Machine-learning estimates, not calculations

According to ML-r2SCAN+rVV10, the C2/m SrBi2O4(100)/Fd-3m ZnCr2O4(110) interface has an ideal work of separation of 1 J/m2. According to ML-r2SCAN+rVV10, Fm-3m Al(110) on Fd-3m LaRu2(100) has an ideal work of separation of 3.8 J/m2. According to ML-r2SCAN+rVV10, Pm-3m TbZn(110) on I4/mmm ZrH2(101) has an ideal work of separation of 2 J/m2. According to ML-r2SCAN+rVV10, the I4/mmm Pt2Si(101)/C2/m Ga2O3(100) interface (remark: this method failed a lab check: work of separation) has an ideal work of separation of 0.6 J/m2. At the ML-r2SCAN+rVV10 level, Fm-3m TiC(100) on Fm-3m Pt(100) shows an ideal work of separation of 3.8 J/m2. At the ML-r2SCAN+rVV10 level, the P4/mmm TiAl(001)/P-6m2 NbN(10-11) interface shows an ideal work of separation of 4.3 J/m2. At the ML-r2SCAN+rVV10 level, P42/ncm AuBr(001) on Fd-3m Ge(111) shows an ideal work of separation of 0.4 J/m2. At the ML-r2SCAN+rVV10 level, the P63/mmc MnAs(10-11)/P-3m1 CaMg2As2(0001) interface (remark: this method failed a lab check: work of separation) shows an ideal work of separation of 1.1 J/m2. According to ML-r2SCAN+rVV10, P63/mmc Zr(0001) on P4/nmm BaHI(001) (remark: this method failed a lab check: work of separation) has an ideal work of separation of 0.7 J/m2. At the ML-r2SCAN+rVV10 level, the Pm-3m TbMg(100)/P-43m Cu3VS4(100) interface (remark: this method failed a lab check: work of separation) shows an ideal work of separation of 2.6 J/m2. According to ML-r2SCAN+rVV10, the I41/amd Sn(110)/P63/mmc Co(10-10) interface has an ideal work of separation of 2.8 J/m2. According to ML-r2SCAN+rVV10, the Fd-3m YRh2(110)/P-31m Ta2N(10-10) interface has an ideal work of separation of 4 J/m2. According to ML-r2SCAN+rVV10, the P-3m1 SiTe2(0001)/P-3m1 Ta2C(0001) interface has an ideal work of separation of 2.9 J/m2. According to ML-r2SCAN+rVV10, P-62m TaN(10-10) on P63/mmc Cd(0001) has an ideal work of separation of 2.2 J/m2. According to ML-r2SCAN+rVV10, the P-4m2 AlInAs2(001) [zincblende (100)]/Fd-3m ZnGa2O4(100) interface has an ideal work of separation of 1.6 J/m2. According to ML-r2SCAN+rVV10, the Fd-3m LaNi2(111)/F-43m GaSb(111)A interface (remark: this method failed a lab check: work of separation) has an ideal work of separation of 2.4 J/m2. At the ML-r2SCAN+rVV10 level, the I4/mmm K2HgO2(001)/P-3m1 Pr2O2S(01-11) interface shows an ideal work of separation of 0.6 J/m2. At the ML-r2SCAN+rVV10 level, the Fm-3m Ar(110)/F-43m TaRuSb(110) interface shows an ideal work of separation of 0.2 J/m2. According to ML-r2SCAN+rVV10, the Pm-3m ScAl3(111)/P21/c MoO2(010) interface has an ideal work of separation of 2.8 J/m2. At the ML-r2SCAN+rVV10 level, I41/amd Sn(100) on P3121 BaZnO2(01-12) (remark: this method failed a lab check: work of separation) shows an ideal work of separation of 1 J/m2. According to ML-r2SCAN+rVV10, the Cmcm ZrSi(010)/Fd-3m LaPt2(100) interface has an ideal work of separation of 3.3 J/m2. According to ML-r2SCAN+rVV10, the Pm-3m YB6(110)/F-43m SiGe(110) interface (remark: this method failed a lab check: work of separation) has an ideal work of separation of 2.8 J/m2. According to ML-r2SCAN+rVV10, Fd-3m TiW(110) [bcc (110)] on I4/mcm W5Si3(100) has an ideal work of separation of 3.4 J/m2. According to ML-r2SCAN+rVV10, I41/amd WB(001) on P6/mmm SrPd5(10-10) has an ideal work of separation of 3.7 J/m2. According to ML-r2SCAN+rVV10, P6/mmm ScB2(11-20) on Pnma BaI2(001) (remark: this method failed a lab check: work of separation) has an ideal work of separation of 0.7 J/m2. According to ML-r2SCAN+rVV10, the I4/mmm In(101)/Pmmn Ag3Sn(100) interface has an ideal work of separation of 1.3 J/m2. At the ML-r2SCAN+rVV10 level, the P-3m1 Sc2C(01-11)/Fm-3m Rb2S(110) interface (remark: this method failed a lab check: work of separation) shows an ideal work of separation of 0.8 J/m2. According to ML-r2SCAN+rVV10, the Fm-3m Ir2P(111)/P63/m Si3N4(0001) interface (remark: this method failed a lab check: work of separation) has an ideal work of separation of 3 J/m2. According to ML-r2SCAN+rVV10, the P63/mmc Be(10-11)/I-42m Cu2ZnSiTe4(110) interface (remark: this method failed a lab check: work of separation) has an ideal work of separation of 1.1 J/m2. According to ML-r2SCAN+rVV10, the P-3m1 CaZn2P2(0001)/Pm-3m CsPbF3(100) interface has an ideal work of separation of 0.5 J/m2. According to ML-r2SCAN+rVV10, the Pm-3m CoGa(111)/Fm-3m CaF2(111) interface (remark: this method failed a lab check: work of separation) has an ideal work of separation of 1 J/m2. According to ML-r2SCAN+rVV10, Pm-3m PaIr3(110) on Fm-3m Th(100) has an ideal work of separation of 4.9 J/m2.